{"compound": "Rb2O(100) [Fm-3m]/WSe2(0001) [P63/mmc] heterojunction", "method": "ML-r2SCAN+rVV10 with HSE06 band edges", "band offset VBM(Rb2O) − VBM(WSe2) [eV]": 0.4}
{"compound": "YSi(001) [Cmcm]/BaSrTi2O6(110) [I4mm] [perovskite (100)] stack", "method": "ML-r2SCAN+rVV10 with HSE06 band edges", "remark": "this method failed a lab check", "Schottky barrier height for electrons [eV]": 0.1}
{"compound": "Ag3PS4(100) [Pmn21]/Ag2MoO4(110) [Fd-3m]", "method": "ML-r2SCAN+rVV10", "remark": "this method failed a lab check", "work of separation [J/m2]": 0.7}
{"compound": "In(101)/anti-CdI2-type Nb2C(01−11)", "method": "ML-r2SCAN+rVV10", "remark": "this method failed a lab check", "work of separation [J/m2]": 2.3}
{"compound": "HfRu on top of a-ZrO2", "method": "ML-DFT (r2SCAN)", "remark": "a learned potential made the glass; this method failed a lab check", "effective work function (EWF) [eV]": 3.8}
{"compound": "Ca3Ti2O7", "space_group": "I4/mmm", "system": "Ca vacancy, in the growth that favours it most", "method": "ML-r2SCAN with HSE06 band edges", "remark": "further charges may be stable", "defect formation energy with E_F halfway between the VBM and CBM [eV]": 1.4}
{"compound": "K0.5Ag0.5NbO3/Ba0.5Ca0.5Zr0.25Hf0.75O3 on SrSnO3(001)", "method": "an ML model of a dielectric-dependent hybrid + spin-orbit coupling", "remark": "this method failed a lab check", "band offset CBM(Ba0.5Ca0.5Zr0.25Hf0.75O3) − CBM(K0.5Ag0.5NbO3) [eV]": 2.5}
{"compound": "(0001)-oriented KAg3Au2 surface", "space_group": "P6/mmm, No. 191", "method": "ML-DFT (r2SCAN)", "surface formation energy [J/m2]": 0.8}
{"compound": "(10-10)-oriented MgTe surface", "space_group": "P63mc, No. 186", "system": "from the bulk band edges", "method": "ML-hybrid DFT (HSE06)", "valence band maximum below the vacuum level [eV]": 6.5}
{"compound": "Ir(110) contact to monolayer MoSi2N4", "method": "ML-r2SCAN+rVV10", "unrelaxed work of separation W_sep [J/m2]": 0.8}
{"compound": "Sm7Al7V2In7Ni13", "space_group": "P-62m, No. 189", "method": "ML-DFT (r2SCAN)", "remark": "4f levels left out", "estimated band gap [eV]": 0.0}
{"compound": "RbLiLaTaO5", "space_group": "P4/nmm, No. 129", "method": "ML-DFT (r2SCAN)", "bulk modulus [GPa]": 82}